Surrogate-model predictions

| Formula | Space group | System | Theory | Remark | Result |
|---|---|---|---|---|---|
| aluminum nitride | - | As substitutional on Al next to a B substitutional on Al (As_Al–B_Al) | ML-HSE06 hybrid DFT | - | binding energy (positive if they attract) (As_Al(0) + B_Al(0) → As_Al–B_Al(0)) 0.56 eV |
| gallium(III) phosphide | - | Y substitutional on Ga next to a Cl interstitial defect (Y_Ga–Cl_i) | ML-HSE06 hybrid DFT | - | binding energy (positive if they attract) (Y_Ga(0) + Cl_i(-1) → Y_Ga–Cl_i(-1)) 0.43 eV |
| alpha-quartz silicon dioxide | P3221 | Be substitutional on Si next to a Cu interstitial defect (Be_Si–Cu_i) | estimated HSE06 hybrid DFT | shallow levels aren't counted | transition level above valence band (+1/0) 2.24 eV |
| HZO | Pc | B substitutional on Hf next to a Be substitutional on Zr (B_Hf–Be_Zr), long-range-ordered alloy | ML-estimated HSE06 hybrid DFT | - | binding energy (positive if they attract) (B_Hf(-1) + Be_Zr(0) → B_Hf–Be_Zr(-1)) 1.15 eV |
| gallium(III) nitride | - | C substitutional on N next to a N self-interstitial (C_N–N_i) | surrogate HSE06 hybrid DFT | - | binding energy (positive if they attract) (C_N(0) + N_i(+2) → C_N–N_i(+2)) 3.02 eV |
| zinc-blende boron nitride | - | F substitutional on N next to a Mo substitutional on B (F_N–Mo_B) | ML-HSE06 hybrid DFT | shallow levels aren't counted | transition level above valence band (-2/-3) 5.59 eV |
| silicon | - | substitutional Bi next to a Cu interstitial defect (Bi_Si–Cu_i) | ML-predicted HSE06 hybrid DFT | - | binding energy (positive if they attract) (between neutral defects) 0.31 eV |
| wurtzite beryllia | P63mc | Ti substitutional on Be next to a H interstitial defect (Ti_Be–H_i) | estimated HSE06 hybrid DFT | shallow levels aren't counted | transition level above valence band (+3/+1) 2.99 eV |
| zinc telluride | - | F substitutional on Te next to a Zr substitutional on Zn (F_Te–Zr_Zn) | ML-predicted HSE06 hybrid DFT | - | binding energy (positive if they attract) (F_Te(+1) + Zr_Zn(+2) → F_Te–Zr_Zn(+3)) -0.26 eV |
| monoclinic zirconium oxide | P21/c | Mn substitutional on Zr next to a Ta substitutional on Zr (Mn_Zr–Ta_Zr) | ML-estimated HSE06 hybrid DFT | - | binding energy (positive if they attract) (Mn_Zr(0) + Ta_Zr(+1) → Mn_Zr–Ta_Zr(+1)) 0.07 eV |
| hafnium dioxide | Pca21 | Al substitutional on Hf next to a Fe substitutional on Hf (Al_Hf–Fe_Hf) | estimated HSE06 hybrid DFT | shallow levels aren't counted | transition level above valence band (-1/-2) 1.64 eV |
| HfSiO4 | I41/amd | Ge on Si's site next to Mg on Hf's site | ML-predicted HSE06 hybrid DFT | - | binding energy (positive if they attract) (Fermi level at the conduction band's bottom) -1.1 eV |